Learned estimates of DFT results for possibly hypothetical materials (not first-principles results)

Q: What does ML-hybrid DFT (HSE06) give for CaScAlGeO6 in C2?
A: The electronic dielectric constant is 3.15.

Task: estimate the ML-HSE06+SOC result for MgSe0.0625Te0.9375/Al0.875Ga0.125Sb on In0.25Al0.75Sb(001) (remark: this method failed a lab check).
Answer: ΔE_v (MgSe0.0625Te0.9375 relative to Al0.875Ga0.125Sb) -1.29 eV

Task: estimate the ML-r2SCAN+rVV10 result for amorphous Mg36Ir9C55 (at.%, ρ = 1.807 g/cm³) (remark: a learned potential made the glass).
Answer: formation energy relative to the pure elements 0.26 eV/atom

Q: What does ML-r2SCAN+rVV10 give for amorphous Al2O3–PbO–Nb2O5 (45.5 mol% Al2O3, 48.5 mol% PbO, 6.1 mol% Nb2O5) (remark: a learned potential made the glass)?
A: The mass density is 5.32 g/cc.

Task: estimate the ML-r2SCAN+rVV10 result for PtRu2 in P63/mmc, hexagonal.
Answer: E_f 0.00 eV/atom

Task: estimate the ML-HSE06+SOC result for the interface of Ge with In0.0625Al0.125Ga0.8125As, pseudomorphic on Si(001) (remark: this method failed a lab check).
Answer: ΔE_v (Ge relative to In0.0625Al0.125Ga0.8125As) 0.64 eV

Q: What does ML-r2SCAN+rVV10 give for a neutral missing S atom (VS) in Cu3TbS3 in P31c, trigonal (S-rich)?
A: The defect formation enthalpy ΔH_f is 3.26 eV.

Q: What does ML-hybrid DFT (HSE06) give for Cl substituting for C (ClC) in SiC (carborundum) in P3m1, trigonal (remark: further charges may be stable)?
A: The acceptor ionization energy (0/−1) is 2.80 eV.

Q: What does ML-hybrid DFT (HSE06) give for the (110) surface of CuSO4 in Pnma (from the bulk band edges)?
A: The E_vac − E_VBM is 9.30 eV.

Q: What does ML-DFT (r2SCAN) give for WCo3N4 (010) in Pmn21, orthorhombic?
A: The E_vac − E_VBM is 4.73 eV.

Q: What does ML-DFT (PBEsol) give for YAcSi in I4/mmm, tetragonal?
A: The ρ(300 K) is 100 micro-ohm cm.

Q: What does ML-DFT (r2SCAN) give for P and S on each other's sites in Ba2P2S6 in P21/c (charge: 0)?
A: The formation energy of a close antisite pair is 4.30 eV.

Q: What does an ML model of a dielectric-dependent hybrid+SOC give for K0.5Ag0.5TaO3/SrHfO3 on SrTiO3(001) (remark: this method failed a lab check)?
A: The ΔE_v (K0.5Ag0.5TaO3 relative to SrHfO3) is 0.62 eV.

Q: What does an ML model of a dielectric-dependent hybrid+SOC give for BaTiO3/K0.5Ag0.5Ta0.5Nb0.5O3 on KTaO3(001) (remark: this method failed a lab check)?
A: The ΔE_c (K0.5Ag0.5Ta0.5Nb0.5O3 relative to BaTiO3) is -0.10 eV.

Q: What does ML-DFT (r2SCAN) give for Pd5RhLa (112) in P4/mmm, tetragonal?
A: The surface energy is 1.32 J m⁻².

Q: What does ML-DFT (r2SCAN) give for Sn5Pt3Y2 in Cmc21, orthorhombic?
A: The estimated band gap is 0.00 eV.